Estimates, from a fitted model

# ML-estimated heat of formation [eV/atom]; ML-estimated Debye temperature Θ_D [K]; ML-estimated mean atomic volume [Å³]; ML-estimated thermal conductivity k [W/(m K)]
InO<sub>2</sub> (Fm-3m) | -1.46, 409, 11.6, 11.9
Te<sub>3</sub>Pt | -0.27, 202, 26, 11.9
In0.93Bi0.07 | -0.04, 114, 27, 22.7
Pd<sub>2</sub>S<sub>3</sub>O<sub>13</sub> | -1.02, 356, 12.9, 6.5
InH<sub>9</sub>N<sub>3</sub>Br<sub>3</sub> | -0.59, 230, 13.6, 1.39
CoAg2GeS4 | -0.40, 244, 21, 0.76
Au<sub>2</sub>Nb<sub>5</sub> | -0.09, 250, 17.6, 13.4
CsTeF<sub>5</sub> | -2.48, 162, 19.7, 0.62
Br<sub>5</sub>Sn | -0.67, 106, 38, 0.72
YGd | -0.09, 196, 33, 9.1
Hf<sub>2</sub>Gd<sub>2</sub>Sr<sub>3</sub>O<sub>10</sub> | -3.65, 421, 14.6, 2.83
Sc<sub>2</sub>Br<sub>3</sub> | -1.73, 219, 27, 1.46
RuP2O7 | -2.01, 419, 12.3, 5.5
LuSi | -0.86, 352, 19.8, 26.1
CrBe<sub>2</sub> | -0.25, 848, 9.2, 30.4
InF2 | -2.43, 222, 16.0, 2.58
Ti<sub>0.04</sub>Zr<sub>0.96</sub>N<sub>1.33</sub> | -1.75, 597, 11.0, 4.86
Fe3InI7Te | -0.43, 122, 35, 0.75
Al2PbS4 | -1.10, 252, 23, 1.35
Rb2SrV2O7 | -2.62, 279, 17.6, 1.46
Nb<sub>5</sub>Cs<sub>3</sub> | 0.25, 127, 35, 12.5
La2SiNi9 | -0.38, 362, 14.4, 15.8
MnH2SeO5 | -1.24, 333, 11.1, 1.68
CdSrOS (P6<sub>3</sub>mc) | -1.93, 274, 21, 2.70